compound & space group & theory & electronic permittivity \\
\hline
MgHg2Te3 & Imm2, orthorhombic & ML-HSEsol & 8.5 \\
Na3AgSn2O6 & C2/m, monoclinic & ML-r2SCANh & 3.49 \\
Na2TcCl4 & Immm & ML-r2SCAN+U and HSE06 & 3.06 \\
LiZr2Ga2TeAsS5 & Pmmn, orthorhombic & ML-HSE & 7.86 \\